These notes report only estimates from a machine-learned model of what the named methods would give, not calculations or measurements. Some random noise has been added.

According to surrogate r2SCAN, the relaxed work of separation for TiN(001)/B-ended Ta2B(001) (CuAl2 structure) with 0.34 ML of B between film and substrate (remark: not checked against measurements) equals 1.9 J/m².
Method: surrogate r2SCAN; property: dopant segregation energy; structure: the Cr_i defect at the interface of amorphous Al0.6Si0.4O1.7 on Si(001) (remark: an idealized interface; a learned potential made the glass); value: 0.53 eV.
In this work, the pair binding energy for substitutional Pt on the Ti site in the first coordination shell of substitutional Be on the Ti site in TiO2 (I41/amd) (remark: all defects neutral) at the surrogate HSE06 level is 0.5 eV.
The surrogate r2SCAN+rVV10 value of the relaxed separation work (lower of the values for leaving the impurity on the film or on the substrate) for the Ru(0001)-on-Ga-ended 211 MAX-type Ti2GaC(0001) interface carrying C at an areal density of 8.8 nm^-2 (remark: this method has passed no lab check, and failed one on pairs that react) is about 3.4 J/m2.
If surrogate HSE06 is used for Te on the S sublattice as a nearest neighbour of one Br atom in place of a host S atom in bulk 2H-WS2, the resulting binding energy (cost of moving the two defects far apart, all species neutral) is about 0.1 eV.
Within the surrogate HSE06 approximation, the binding energy (energy released when two neutral defects form a neutral pair) for Au substituting for Hf immediately neighbouring Ga on the Zr sublattice in HfZrO4 takes the value 0.36 eV.
The short answer is that the surrogate HSE06 incremental interstitial binding energy for a single Mn interstitial bound to a vacant site bordered by one As in substitutional positions in silicon (remark: all defects neutral) is 3.76 eV.
In the surrogate HSE06 description of the Zn interstitial held at a vacancy decorated with one Se on adjacent substitutional sites in germanium, the interstitial binding energy (relative to the existing neutral cluster and a distant neutral interstitial, positive if bound) is 4.12 eV.
For a system consisting of interstitial Ni paired with one vanadium atom in an interstitial position at nearest-neighbour distance in BN (F-43m), the surrogate HSE06 association energy (energy released on pairing, with all species neutral) is 3.4 eV.
Density functional theory with surrogate HSE06 puts the binding energy (energy released when two neutral defects form a neutral pair) for an interstitial C atom next to P at a site normally held by Ga in zinc-blende GaAs at 2.04 eV.
